According to ML-r2SCAN+U, La3Ga3Fe8O21 (C2/c) has a maximum on-site magnetic moment of 3.9 Bohr magnetons.